These calculated values have been blurred a little, so none is exact

approximate HSE06 run on α-quartz SiO2, complex of a vacant Si site and interstitial H (remark: v_Si–H_i(-1) may not be converged; the host may rearrange around v_Si(-2)) finished: energy released by the reaction v_Si(-2) + H_i(+1) → v_Si–H_i(-1) = 4.79 eV
approximate HSE06 run on 4H-SiC, complex of S in place of one C atom and Ti at a Si site finished: ε(+2/+1) referenced to the valence band edge = 2.06 eV